Rough figures, taken from calculations and perturbed at random

2H-AlN, substitutional Hf on the Al sublattice paired with substitutional Hf on the Al sublattice by approximate HSE06 => ε(0/-1) measured down from the conduction band edge 0.82 eV
Hf0.5Zr0.5O2 in hafnia's polar orthorhombic form, with Hf and Zr in alternate (001) planes, interstitial H by approximate HSE06 => +1/-1 thermodynamic level below the CBM 0.69 eV
zinc-blende GaAs (space group F-43m), Ga vacancy by approximate HSE06 (remark: v_Ga can rearrange into a lower defect) => -2/-3 transition level relative to the CBM (downward) 0.18 eV
alpha-Al2O3, complex of C on the Al sublattice and a vacancy on the Al sublattice at nearest-neighbour separation by approximate HSE06 => 0/-1 level below the conduction band minimum 6.32 eV
fluorite CaF2, vacancy on the Ca sublattice directly beside the V_Ca defect by approximate HSE06 (remark: the host may rearrange around v_Ca–v_Ca(-1); the host may rearrange around v_Ca–v_Ca(-2)) => energy of the -1/-2 transition below the conduction band bottom 8.1 eV
anatase TiO2, complex of N at a site normally held by O and one N atom in place of a host O atom at nearest-neighbour separation by approximate HSE06 (remark: N_O–N_O(+6) may not be converged; a level of N_O–N_O may be missing) => CBM-referenced depth of ε(+6/+4) 2.75 eV
monoclinic ZrO2, germanium atom occupying a zirconium site by approximate HSE06 => energy of the 0/-2 transition below the conduction band bottom 1.65 eV
bulk 2H-WS2, N on S's site by approximate HSE06 => CBM-referenced depth of ε(0/-1) 1.05 eV
alpha-quartz SiO2 (space group P3221), Mg_Si substitution beside gallium replacing a silicon atom by approximate HSE06 => charge transition level (-1/-2) below the conduction band minimum 4.41 eV
hexagonal La2O3 (space group P-3m1), substitutional Sr on the La site and the N_O substitutional defect side by side by approximate HSE06 (remark: the host may rearrange around N_O–Sr_La(+2); the host may rearrange around N_O–Sr_La(+1)) => E_C − ε(+2/+1) 3.59 eV
cuprite Cu2O, complex of Cl at an O site and Zn at a Cu site by approximate HSE06 (remark: the host may rearrange around Cl_O–Zn_Cu(-1); the host may rearrange around Cl_O–Zn_Cu(-2)) => -1/-2 thermodynamic level below the CBM 0.25 eV
zinc-blende CdTe (space group F-43m), silver at a cadmium site paired with a vacancy on the tellurium site by approximate HSE06 => transition level below conduction band (+1/-1) 0.19 eV